Within ML-r²SCAN+U, IrGa2VO6 (C2/c) is found to have a D_calc of 7.1 g/cm3.
CoMn2Se5 (Cmcm) was studied in ML-r²SCAN+rVV10, where its D_calc equals 5.7 g/cm3.
Within ML-r²SCAN+rVV10, Sr3Bi4O9 (R32) is found to have a D_calc of 7.2 g/cm3.
Within ML-r²SCAN+rVV10, ErAuP2S6 (P-31c) is found to have a D_calc of 4.4 g/cm3.
HfV2O7 (Pa-3) was studied in ML-r²SCAN+U, where its D_calc equals 3.7 g/cm3.
Cs2KEuBr6 (Fm-3m) was studied in ML-r²SCAN+rVV10, where its D_calc equals 3.8 g/cm3.
Within ML-DFT (LDA), NiGe6Ru3 (I4/mmm) is found to have a D_calc of 9.1 g/cm3.
MgZnAlSi2N5 (P1) was studied in ML-DFT-HSE06, where its D_calc equals 3.9 g/cm3.